A fitted model's guesses for materials that may not exist:

compound, space group, method, largest longitudinal e [C/m²]
TaV2O6, Cm, ML-r2SCAN+U and HSE06, 1.67
Al2GeO, Pna21, ML-r2SCAN, 0.90